Estimates, from a fitted model

Columns: ML-estimated band gap [eV]; ML-estimated highest optical phonon frequency [cm⁻¹]; ML-estimated bulk modulus K [gigapascals]
Li0.9K0.1NiO2 = 0.50 664 112
Ni0.8Mg0.2O = 3.91 508 183
CaSi0.7Ge0.3P2O8 = 7.02 1262 88
Zn2AgO2 = 2.15 547 111
tetragonal K2.07Zn1.06Ge0.688In0.172Sn0.1Se4 (I-4) = 2.25 299 23.3
K0.9Cs0.1Sb = 0.80 191 15.1
ZnO0.66S0.34 = 2.87 516 113
K0.6Cu0.4In5S8 = 1.88 371 53
BiOS2Y = 1.02 489 71
Cs0.06Rb0.94LuTe2 = 2.45 147 30.1
Ca0.95Sr0.05O = 6.74 393 112
Bi6Na2Nb2O17Te = 3.06 813 64
rubidium strontium phosphate = 7.44 1069 60
GaAs0.97Se0.03 = 1.39 270 73
Ba2.88Cd0.12Sb2S7 = 2.22 373 31.3
Cs4MgSn2Te5.9S0.1 = 1.32 274 13.8
HO2Sb = 3.43 1964 26.8
rhombohedral TiCd0.96Mg0.04O3 (R-3) = 3.94 709 163
InO2Rb = 3.63 493 97
Yb2O2.95Sb0.05 = 4.87 617 150
In0.63Al0.37As = 1.25 360 66
As4Ga2Mg3 = 1.51 317 56
KGa0.1Al0.9S2 = 4.10 514 26.0
Bi0.37PbSb1.63Te4 = 0.22 153 39.5
CaLiP3S9 = 3.15 624 25.7
KNdGeS3.75Te0.25 = 2.79 416 28.7
FeO6PSr2 = 2.29 958 149
FeGe2KO6 = 2.76 913 76
K3TaS3.8O0.2 = 3.18 533 18.5
monoclinic B2Te3 (P21/c) = 1.50 855 19.9
Zr0.94Ti0.06PbSe3 = 0.88 257 34.3
AsCoS3 = 1.48 432 32.1